A fitted model's guesses for known or invented materials:

ML-r2SCAN with HSE06's shift gives amorphous Zr–La–Te–Pb–O (16.8 at.% Zr, 7.7 at.% La, 6.2 at.% Te, 5.9 at.% Pb and 63.4 at.% O) (remark: a learned potential made the glass; this method failed a lab check) an estimated optical band gap (Tauc) of 3.73 eV.
ML-r2SCAN with HSE06's shift predicts that amorphous Zr56Ti22Hf12Nb10 oxide (remark: a learned potential made the glass; this method failed a lab check) has an estimated optical band gap (Tauc) of 4.33 eV.
ML-r2SCAN with HSE06's shift predicts that amorphous Al–La–Ti–O (16.5 at.% Al, 13.8 at.% La, 8.1 at.% Ti and 61.6 at.% O) (remark: a learned potential made the glass; this method failed a lab check) has an estimated optical band gap (Tauc) of 4.70 eV.
ML-r2SCAN with HSE06's shift predicts that amorphous W68Zr18La8N6 oxide (remark: a learned potential made the glass; this method failed a lab check) has an estimated optical band gap (Tauc) of 4.14 eV.
ML-r2SCAN with HSE06's shift gives amorphous GeAsTeSe (atomic ratio Ge:As:Te:Se = 46:14:26:14) (remark: a learned potential made the glass; this method failed a lab check) an estimated optical band gap (Tauc) of 0.47 eV.
ML-r2SCAN with HSE06's shift predicts that amorphous Ta–Si–Hf–O (24.3 at.% Ta, 3.8 at.% Si, 1.2 at.% Hf and 70.7 at.% O) (remark: a learned potential made the glass; this method failed a lab check) has an estimated optical band gap (Tauc) of 4.77 eV.
ML-r2SCAN with HSE06's shift gives amorphous GeSiTeSe (atomic ratio Ge:Si:Te:Se = 16:17:14:53) (remark: a learned potential made the glass; this method failed a lab check) an estimated optical band gap (Tauc) of 1.37 eV.
ML-r2SCAN with HSE06's shift predicts that amorphous Sn–Nb–In–O (20.7 at.% Sn, 7.6 at.% Nb, 4.6 at.% In and 67.2 at.% O) (remark: a learned potential made the glass; this method failed a lab check) has an estimated optical band gap (Tauc) of 3.23 eV.
ML-r2SCAN with HSE06's shift predicts that amorphous GaAsSe (atomic ratio Ga:As:Se = 18:39:43) (remark: a learned potential made the glass; this method failed a lab check) has an estimated optical band gap (Tauc) of 1.31 eV.
ML-r2SCAN with HSE06's shift predicts that amorphous Ba–Zn–O (42 at.% Ba, 8 at.% Zn and 50 at.% O) (remark: a learned potential made the glass; this method failed a lab check) has an estimated optical band gap (Tauc) of 3.42 eV.
ML-r2SCAN with HSE06's shift predicts that amorphous Hf68Sr25Fe7 oxide (remark: a learned potential made the glass; this method failed a lab check) has an estimated optical band gap (Tauc) of 4.88 eV.
ML-r2SCAN with HSE06's shift predicts that amorphous SbTeSeS (atomic ratio Sb:Te:Se:S = 15:8:55:22) (remark: a learned potential made the glass; this method failed a lab check) has an estimated optical band gap (Tauc) of 1.21 eV.